Learned estimates of DFT results:

1. Cs8Cd4AgSn2F21 (Pnma, No. 62): ML-r2SCAN effective mass of electrons 1.0 m0
2. Zr4Ga2O (C2/m, No. 12), (001) surface: an ML model of the study of adsorption in HSE06 (starting from r2SCAN's structures) HSE06 ΔE_ads(O) -2.9 eV
3. Y2CoVN4 (Pc, No. 7): ML-r2SCAN (remark: without LO-TO splitting) highest phonon wavenumber at q = 0 (without LO–TO splitting) 760 1/cm
4. crystalline Ir3Ag on amorphous HfSiO4: ML-r2SCAN (remark: a learned potential made the glass) unrelaxed work of adhesion 0.8 J/m2
5. Ti2Cu5GeAsS7 (P63): ML-r2SCANh static k value 11
6. R-3m Bi(01-12) on Pmc21 AlInN2(100) [wurtzite (11-20)]: ML-r2SCAN+rVV10 with HSE06 band edges (remark: this method failed a lab check) n-type Schottky barrier 0.9 eV
7. NiRhSb (P4/nmm, No. 129): ML-r2SCAN resistivity ρ at 300 K 14 micro-ohm cm
8. Al7BiN8O32 (F-43m, No. 216): ML-r2SCAN estimated band-gap energy 3.3 eV
9. amorphous Si98Sr2 oxide: ML-r2SCAN+rVV10 (remark: a learned potential made the glass) ΔEf -3.0 eV/atom
10. RbBCl3 (Pnnm, No. 58): ML-r2SCAN+rVV10 mh* 5 m0
11. Li2CdI4 (Fd-3m, No. 227): ML-r2SCAN+rVV10 effective mass of electrons 0.3 m0
12. amorphous 30.7B2O3-37.9TiO2-31.4HfO2 (mol%): ML-r2SCAN+rVV10 (remark: a learned potential made the glass) density 4.6 g/cm3
13. Ba2HoBiO6 (Fm-3m): ML-r2SCAN formation energy per atom -2.7 eV/atom
14. OsRu7Se14S2 (I-4): ML-r2SCAN K0 149 GPa
15. tetragonal Pb2ZrTiO6 (110) [perovskite (100)] on cubic ZrO2 (111): ML-r2SCAN+rVV10 (remark: this method failed a lab check) interfacial work of separation 1.5 J/m2
16. In0.6875Ga0.3125As0.5625P0.4375/Al0.375Ga0.625As0.1875P0.8125 heterojunction, (001) orientation, at the in-plane lattice constant of InP: ML-HSE06 + spin-orbit coupling (remark: this method failed a lab check) Ec(second layer) - Ec(first layer) 0.3 eV